Formula; Symmetry; System; Theory; Remark; Result
IrV2O5; P4/mmm; neutral V vacancy, V-rich; ML-r2SCAN+U; -; formation enthalpy 4.09 eV
SrNb4Ga6Si4Ge5; C2221; (010) surface; ML-r²SCAN; -; specific surface energy 1.13 J/m^2
SnSr2; Pnma, No. 62; Tb replacing Sr (TbSr); ML-r2SCAN with HSE06 band edges; "further charges may be stable; 4f levels left out"; acceptor ionization energy (0/−) 0.78 eV
amorphous Y48Si45Al7 oxynitride with 10% N; -; -; ML-r²SCAN; a learned potential made the glass; estimated band gap (tail states included) 3.98 eV
zinc tin antimonide (10-11) surface; P3m1, No. 156; -; ML-r²SCAN; -; workfunction 4.60 eV
AuAg4CuSc6; Cmmm, No. 65; -; ML-r2SCAN, quasi-harmonic to first order; -; r2SCAN-calculated average linear thermal expansivity at T = 300 K 13.6 10⁻⁶/K
ErAl2SiSnPd11 (001) surface; I-4c2, No. 120; -; an ML model of the study of adsorption in HSE06 (starting from r2SCAN's structures); -; hydrogen adsorption energy calculated with the HSE06 hybrid functional -0.51 eV
CrTiO3; P21/c; -; ML-r2SCAN+U and HSE06; -; optical permittivity ε_opt 6.06
AlNiZrLi; F-43m, No. 216; -; ML-r²SCAN; -; electron band mass 1.11 m₀
GeSe2O6; P21/c, No. 14; -; ML-r2SCAN, quasi-harmonic to first order; -; r2SCAN-calculated average linear thermal expansivity at T = 300 K 8.9 10⁻⁶/K
platinum disulfide monolayer in contact with vanadium diselenide; -; -; ML-r2SCAN+rVV10; -; unrelaxed work of adhesion 0.30 J/m^2
CdMgRb2As2; P-4m2, No. 115; -; ML-r2SCAN+rVV10; -; electron band mass 0.130 m₀
bismuth oxybromide monolayer in contact with Ti2CCl2; -; -; ML-r2SCAN+rVV10; -; unrelaxed work of adhesion 0.22 J/m^2
Mg2Ni9Hf; P4/mmm, No. 123; -; ML-r²SCAN; -; shear modulus 81 GPa
Zn2MgI6 (11-23) surface; P-31m, No. 162; -; ML-r2SCAN+rVV10; -; specific surface energy 0.18 J/m^2
ZnZrSb2 (001) surface; Pmmn, No. 59; -; ML-r²SCAN; -; workfunction 4.68 eV